Neural-network predictions for materials that may not exist (not calculations)

When the MoSi2(110)/1L PdS2 contact is calculated with ML-r²SCAN+rVV10 with HSE06 band edges (remark: this method failed a lab check), the n-type Schottky barrier height is 0.67 eV.
We ran ML-r²SCAN on a learned potential's paths on La migration by the vacancy mechanism in La2C2O7 (Fd-3m) (charge: 3, path: the easiest) and found that its E_mig is 2.42 eV.
When CsGaSiO4 (P63) is calculated with ML-r2SCAN (remark: without LO-TO splitting), the top zone-centre optical mode is 1058 cm^-1.
When monoclinic Sr2GdSbO6 (P21/c) is calculated with ML-r2SCAN, the static dielectric constant ε_0 is 17.6.
When a-Si15Se44S41 (at.%) is calculated with an ML model of a learned potential, the mass density ρ_m is 2.76 g/cc.
When trigonal NbSb13O22 (P3m1) is calculated with ML-r2SCAN, the G-modulus is 19.3 GPa.
When an Au3Cu contact to β-Ga2O3(001) is calculated with ML-r2SCAN, the interfacial energy γ is 1.61 J m⁻².
We ran ML-r²SCAN+rVV10 on Nb2Mo3O14 (P3) and found that its E_form is -2.38 eV atom⁻¹.
When the (021) surface of Mg8Zn3GaSe12 (Cm) is calculated with ML-r2SCAN, the γ_surf is 0.49 J m⁻².
We ran ML-r2SCAN on Co75Fe12Si4B9 metallic glass (at.%) (remark: a learned potential made the glass; the modulus is about 15% above a fully relaxed glass's) and found that its E-modulus is 162 GPa.
We ran ML-HSE06 + spin-orbit coupling on the Al0.375In0.625As/AlP0.75As0.25 heterojunction, pseudomorphic on InP(001) (remark: this method failed a lab check) and found that its CBO (second layer − the first layer) is -0.03 eV.
When orthorhombic CaGdCuSe2Te (Cmcm) is calculated with ML-r2SCAN, the electron band mass is 0.80 m_e.
We ran ML-r²SCAN with HSE06's shift on a-Si0.58Al0.36B0.06O1.01N0.52 (remark: a learned potential made the glass; this method failed a lab check) and found that its predicted Tauc optical gap is 5.43 eV.
When Zn50Co37Ni13 metallic glass (at.%) is calculated with ML-r2SCAN (remark: a learned potential made the glass), the ΔE_form is 0.07 eV atom⁻¹.
When amorphous Al44Si29Ge27 oxide is calculated with ML-r2SCAN (remark: a learned potential made the glass), the dielectric constant κ (static) is 6.31.
When ZnIr2S4 (Fd-3m) is calculated with ML-r²SCAN and PBEsol+U, the static dielectric constant ε_0 is 12.6.
When the point defect V_Rb^{0} in orthorhombic Rb6Ti10O23 (Amm2) (Rb-rich regime) is calculated with ML-r2SCAN, the E_f is 4.44 eV.
When amorphous Zr56Ti27Hf17 oxynitride with 22% N is calculated with ML-r²SCAN+rVV10 (remark: a learned potential made the glass), the ΔE_form is -3.14 eV atom⁻¹.
We ran ML-r2SCAN on tetragonal FeAl2Si(103) surface (P42/mnm) and found that its vacuum work function is 4.37 eV.
When tetragonal TaAuAl2 (P4/mmm) is calculated with ML-r2SCAN, the predicted energy band gap is 0.00 eV.
When monoclinic Mn8Ga2Ge (C2/m) is calculated with ML-r2SCAN, the predicted energy band gap is 0.00 eV.
We ran ML-r2SCAN on the amorphous SiO2/HfO2 interface modified by an oxide layer of 50 at.% Ac and 50 at.% Al on a cation basis (remark: a learned potential made the glass; this method failed a lab check; the HfO2 is largely crystalline) and found that its ΔV_th is -0.337 V.
We ran ML-r2SCAN on trigonal KAgSc2O4(0001) surface (P-3m1) and found that its γ_surf is 0.94 J m⁻².
We ran ML-r²SCAN+rVV10 with HSE06 band edges on the hexagonal NiSb(10-11)/PbFCl-type LaSF(001) contact (remark: this method failed a lab check) and found that its n-type Schottky barrier height is 0.00 eV.
We ran ML-r²SCAN and r²SCAN+rVV10 on hexagonal Ag2GeCO2F2 (P-6) and found that its electronic contribution to the dielectric constant is 3.45.
When Cu4Si3 (P-3m1) is calculated with ML-r2SCAN, the G-modulus is 41.3 GPa.
When monoclinic C14H12CdN4O5S2 (C2/c) is calculated with ML-r²SCAN+rVV10, the effective mass (holes) is 8.3 m_e.
When hexagonal NdPd2Pt3(11-20) surface (P6/mmm) is calculated with ML-r2SCAN, the vacuum work function is 4.48 eV.
We ran ML-HSE06 on monoclinic Sr8Hf6Ti2Se3O21 (Cc) and found that its E_form is -3.20 eV atom⁻¹.
When triclinic InSn(C2O4)F·H2O (P-1) is calculated with ML-r²SCAN+rVV10 (remark: without LO-TO splitting), the top zone-centre optical mode is 3518 cm^-1.
We ran ML-r²SCAN+rVV10 with HSE06 band edges on the Sb(0001)/Y2O3(110) interface and found that its n-type Schottky barrier height is 3.21 eV.
We ran ML-r2SCAN on orthorhombic EuTi3Al3B2Ir2 (Fddd) and found that its bulk modulus is 147 GPa.